{"compound": "amorphous Si60B40 oxynitride with 11% N", "method": "ML-r2SCAN", "remark": "a learned potential made the glass", "ε(0)": 3.91}
{"compound": "HfMo2 contact on 4H-SiC(0001)", "method": "ML-r2SCAN", "γ_int [J/m²]": 0.52}